A fitted model's guesses for possibly hypothetical materials (not calculations).

an ML model of the study of adsorption in HSE06+D4 (starting from r²SCAN's structures) run on Hf5ScN5 (C2/m), (010)-oriented surface finished: ΔE_ads(NH3) at the HSE06-D4 level = -1.26 eV
ML-r²SCAN+rVV10 run on TlNb2Te4 (Pm) finished: predicted bandgap energy = 0.00 eV
ML-r2SCAN meta-GGA run on Ba3GdIrO6 (R-3c), (10-11)-oriented surface finished: VBM depth below vacuum = 2.43 eV
ML-r2SCAN meta-GGA run on Rb3MnH5 (I4/mcm), (100) surface, from the bulk band edges finished: VBM depth below vacuum = 3.18 eV
ML-r²SCAN+rVV10 run on monolayer GaS on TaN(100) finished: energy per unit area to separate the interface into unrelaxed slabs = 2.09 J/m2
ML-r²SCAN on a learned potential's paths run on Pd5InSe (P4/mmm), vacancy-mediated Se self-diffusion, path: the easiest finished: Em = 2.29 eV
ML-r2SCAN meta-GGA run on La2NbN3 (Immm), (101)-oriented surface finished: WF = 2.16 eV
ML-r2SCAN meta-GGA run on PrYTa8Al2Si4 (P3m1) finished: compression modulus = 153 GPa
ML-r2SCAN meta-GGA run on SrMoO4 (P21/c) finished: static dielectric constant ε0 = 10.0
ML-r2SCAN meta-GGA run on Ti4RuGe (P3m1) finished: intraband plasma frequency = 2.15 eV
ML-r2SCAN meta-GGA run on Zr3VPd12 (P4/mmm) finished: predicted bandgap energy = 0.00 eV
ML-DD-RSH-CAM run on HgGa4P4Se (R3m), substitutional Si impurity at the Ga site (remark: further charges may be stable) finished: donor level (+/0) above Ev = 1.82 eV
ML-r2SCAN meta-GGA run on Ni3Mg on amorphous SiO2 (remark: a learned potential made the glass; this method failed a lab check) finished: metal gate effective work function = 3.65 eV
ML-r²SCAN+rVV10 with HSE06 band edges run on Cd4SeS3 (Pmn21), substitutional Mn impurity at the Cd site, at the chemical potential limit most favorable to the defect (remark: further charges may be stable) finished: formation energy for EF in the middle of the band gap = -0.02 eV
ML-HSE06 hybrid DFT run on Pb2CoF6 (P21/c) finished: predicted bandgap energy = 4.76 eV
ML-r²SCAN+rVV10 run on Pb2SeS (R-3m) finished: hole effective mass = 0.145 m_e
ML-RPBE run on Ni4GaMn3 (P6/mmm), (0001) surface finished: RPBE adsorption energy of CH3 = 0.65 eV
ML-r2SCAN meta-GGA run on Ba5Ga2Si2 (Ima2), (130) surface finished: WF = 2.13 eV
ML-r2SCAN meta-GGA run on La2O2(CN2) (lanthanum dioxymonocyanamide) (P-3m1) finished: static dielectric constant ε0 = 12.6
ML-r2SCAN meta-GGA run on film of crystalline Ni3Ti on amorphous HfO2, with 4.5 interfacial O atoms per nm² (remark: a learned potential made the glass; this method failed a lab check) finished: metal gate effective work function = 4.32 eV
ML-r²SCAN+rVV10 run on C7H6NNaO3S2 (P-1) finished: predicted bandgap energy = 2.08 eV
ML-r2SCAN meta-GGA run on Pt4AlGe3 (Cm), (22-1)-oriented surface finished: WF = 4.78 eV
ML-r²SCAN+rVV10 run on bilayer of Ca2O (remark: this method failed a lab check) finished: work of separation = 0.436 J/m2
ML-r²SCAN+rVV10 run on P42/mnm MoO2(100) on R-3m CdCN2(01-12) (remark: this method failed a lab check) finished: work of separation = 0.55 J/m2